Surrogate-model predictions

ML-predicted r2SCAN+rVV10 run on Fm-3m Pb(111) on R-3m NaScO2(0001) (remark: this method failed a lab check: work of separation) finished: work of interfacial separation = 0.51 J m⁻²